crystal	functional	remark	formation energy per atom [eV/atom]
a-Al0.84Sc0.16O1.11N0.26	ML-r2SCAN+rVV10	a learned potential made the glass	-2.92
amorphous 52SiO2-42SrO-6PbO (mol%)	ML-r2SCAN+rVV10	a learned potential made the glass	-3.11
amorphous 84Ta2O5-16Bi2O3 (mol%)	ML-r2SCAN+rVV10	a learned potential made the glass	-2.84
Fe61B9Nb30 metallic glass	ML-r2SCAN	a learned potential made the glass	0.09
amorphous 68.1Ta2O5-31.9SiO2 (mol%)	ML-r2SCAN+rVV10	a learned potential made the glass	-3.01
a-Sb71Se29	ML-r2SCAN+rVV10	a learned potential made the glass	0.00
amorphous Al90Y10 oxide	ML-r2SCAN+rVV10	a learned potential made the glass	-3.30
amorphous Ge36As32Sb11Se21	ML-r2SCAN+rVV10	a learned potential made the glass	0.03
Al26Fe49Sc16Cr9 metallic glass	ML-r2SCAN	a learned potential made the glass	0.00
amorphous 89SiO2-11PbO (mol%)	ML-r2SCAN+rVV10	a learned potential made the glass	-2.86
amorphous Hf63Al21Ta16 oxide	ML-r2SCAN+rVV10	a learned potential made the glass	-3.51
amorphous 48.2Ga2O3-33.6Bi2O3-18.2WO3 (mol%)	ML-r2SCAN+rVV10	a learned potential made the glass	-1.79
a-Co60B40	ML-r2SCAN	a learned potential made the glass	-0.04
Fe70Ta10Ca12W8 metallic glass	ML-r2SCAN	a learned potential made the glass	0.25
amorphous 65.5ZnO-19In2O3-15.5MgO (mol%)	ML-r2SCAN+rVV10	a learned potential made the glass	-1.77
Ta70Cu17Hf13 metallic glass	ML-r2SCAN	a learned potential made the glass	0.16